Formula & Method & Remark & Predicted Tauc gap [eV] \\
\hline
Ge29Nb20Sb10Se41 glass & ML-r2SCAN with HSE06's shift & a learned potential made the glass; this method failed a lab check & 1.2 \\
Hf0.52Sc0.26Ti0.22O1.87 glass & ML-r2SCAN with HSE06's shift & a learned potential made the glass; this method failed a lab check & 4.4 \\
AlHfOxNy glass (Al:Hf = 56:44, O:N = 86:14) & ML-r2SCAN with HSE06's shift & a learned potential made the glass; this method failed a lab check & 4.6 \\
Si0.76P0.18Ba0.06O2.03 glass & ML-r2SCAN with HSE06's shift & a learned potential made the glass; this method failed a lab check & 7.3 \\
C82Ge18 glass & ML-r2SCAN with HSE06's shift & a learned potential made the glass; this method failed a lab check & 3.0 \\
Ge10S4Se86 glass & ML-r2SCAN with HSE06's shift & a learned potential made the glass; this method failed a lab check & 1.6 \\
amorphous Ti50La23Pb14Bi13 oxide & ML-r2SCAN with HSE06's shift & a learned potential made the glass; this method failed a lab check & 3.7 \\
Si0.63B0.3Al0.07O1.815 glass & ML-r2SCAN with HSE06's shift & a learned potential made the glass; this method failed a lab check & 7.9 \\
Si0.68Al0.27P0.05O1.89 glass & ML-r2SCAN with HSE06's shift & a learned potential made the glass; this method failed a lab check & 6.8 \\
amorphous Si71Al29 oxynitride with 10% N & ML-r2SCAN with HSE06's shift & a learned potential made the glass; this method failed a lab check & 6.2 \\
amorphous Co33In28Al20Zn19 oxide & ML-r2SCAN with HSE06's shift & a learned potential made the glass; this method failed a lab check & 3.1 \\
Si0.59Al0.36B0.05O1.795 glass & ML-r2SCAN with HSE06's shift & a learned potential made the glass; this method failed a lab check & 6.6 \\
SiMgYOxNy glass (Si:Mg:Y = 53:25:22, O:N = 57:43) & ML-r2SCAN with HSE06's shift & a learned potential made the glass; this method failed a lab check & 4.7 \\
AlSiHfOxNy glass (Al:Si:Hf = 62:27:11, O:N = 77:23) & ML-r2SCAN with HSE06's shift & a learned potential made the glass; this method failed a lab check & 4.9 \\
As8Ge30Te62 glass & ML-r2SCAN with HSE06's shift & a learned potential made the glass; this method failed a lab check & 0.5 \\
SiBaAlLaOxNy glass (Si:Ba:Al:La = 50:27:14:9, O:N = 83:17) & ML-r2SCAN with HSE06's shift & a learned potential made the glass; this method failed a lab check & 5.0 \\